The following values are all machine-learning estimates of the named functional's results, rather than calculations or measurements. Some random noise has been added.

The short answer is that the estimated r2SCAN segregation energy (dopant energy at the best interface site minus that inside the semiconductor) for S on the Si sublattice located at the SiGe(110)/NiGe (MnP type) boundary (remark: an idealized interface) is about -2.3 eV.
The entry for one N atom in place of a host Si atom at the interface of Si(001) with an overlayer of Y (hcp) (remark: an idealized interface) records the estimated r2SCAN segregation energy per dopant atom as about -3.4 eV.
Checked the estimated r2SCAN energy of segregation (dopant at the optimal interface site minus dopant in the semiconductor) for the WSi2/Ge(001) heterointerface hosting an extra Fe atom between lattice sites (remark: an idealized interface) and got -3.6 eV.
Next is a vacancy whose nearest neighbours include two Se and two Te in silicon, where estimated HSE06 puts the total binding energy (fully separated minus clustered, neutral charge states throughout) at 10.6 eV.
Estimated HSE06 puts the pair dissociation energy (energy needed to split the neutral pair into isolated neutral defects) for one B atom in an interstitial position and Re occupying one Al site side by side in θ-Al2O3 at about 2.5 eV.
Checked the estimated r2SCAN+rVV10 relaxed adhesion energy (work per area to split the interface, minimized over which surface keeps the impurity) for the Ga(010)/FeSi-type CoSi(001) interface with 1.12 ML of B (remark: this method has passed no lab check, and failed one on pairs that react) and got 2.11 J/m2.
[estimated HSE06] The complex binding energy (sum of the two neutral formation energies minus that of the neutral pair) for Sb on the Si sublattice and Ta at an interstitial site on neighbouring sites in SiGe is 0.20 eV.
Property: relaxed separation work; system: Ni(111) in contact with Hf-ended SrHfO3(101) (orthorhombic perovskite structure) across an interface containing Zr impurities at 1.1e15 cm⁻² (remark: not checked against measurements); estimated r2SCAN value: 1.3 J/m2.
Note on V(110) bonded to TiO2(100) (rutile structure) with 3.7e14 O atoms per square centimetre in between (remark: not checked against measurements): relaxed work of separation with estimated r2SCAN is about 2.2 J/m2.
Method: estimated r2SCAN; property: work of adhesion (energy per area to part the interface into relaxed surfaces, leaving the impurity where the energy is lower); structure: Al2O3(0001) (corundum structure) coated with Zn(0001), with a sheet density of 1.2e15 Cl atoms per cm² at the boundary (remark: not checked against measurements); value: 0.6 J/m².
The entry for In(101)/cubic perovskite-type SrMoO3(110) with 8.1 S atoms per square nanometre between film and substrate (remark: this method has passed no lab check, and failed one on pairs that react) records the estimated r2SCAN+rVV10 relaxed separation energy per unit area as 1.5 J/m2.
According to estimated HSE06, the pair binding energy (neutral charge states, negative if unbound) for substitutional As on the C site as a nearest neighbour of a single F interstitial in 3C-SiC equals 2.0 eV.
Q: What is the estimated r2SCAN dopant segregation energy (positive if the dopant prefers the semiconductor interior to every interface site) for an interstitial F atom at the interface between Ca and SiGe(001) (remark: an idealized interface)? A: about -4.21 eV.
We report the estimated r2SCAN segregation energy (minimum dopant energy over interface sites minus its energy within the semiconductor) for interstitial Hf at the buried interface of GdSi2-covered Si(110) (remark: an idealized interface) as -2.59 eV.
